Machine-learning estimates, not calculations

Formula, System, Method, Remark, E_C − ε(0/-2) [eV]
m-HfO2, F on O's site next to La on Hf's site, ML-estimated HSE06, shallow levels aren't counted, 0.09